compound  symmetry  theory  result
Sc6Ti3C8  P-31m  ML-r2SCAN meta-GGA  predicted band gap 0.00 eV
AgNbF8  P21/c  ML-r2SCAN+rVV10  formation energy -2.51 eV per atom
YGa (110) surface  Pm-3m  ML-r2SCAN meta-GGA  surface energy 1.05 J/m²
ZnTl2(SeO4)4 (001) surface  P-1  ML-RPBE  adsorption energy of H by RPBE -0.83 eV
CaPbSnSe3  P3m1  ML-r2SCAN+rVV10  predicted band gap 0.81 eV
Ca3ZnCdO5  C2/m  ML-r2SCAN meta-GGA  hole mass 2.52 m_e
RhPd15B8  Cm  ML-r2SCAN meta-GGA  predicted band gap 0.00 eV
CuRhIrGa2  I-4m2  ML-r2SCAN meta-GGA  plasma frequency 5.35 eV